Predictions of a model fitted to DFT for possibly hypothetical materials

## EuMg2Au4 (I4/mmm)
ML-DFT (r2SCAN) results
largest spin magnetic moment in an atom-centered sphere: 6.84 μB

## CoPt2O6 (P-31m)
ML-r²SCAN+U+rVV10 results
largest spin magnetic moment in an atom-centered sphere: 2.77 μB